Q: What does ML-HSE06+SOC give for Hg0.125Cd0.875S/Al0.625Ga0.375As0.375P0.625 on GaAs(110) (remark: this method failed a lab check)?
A: The electron barrier from the first layer into the second is 0.9 eV.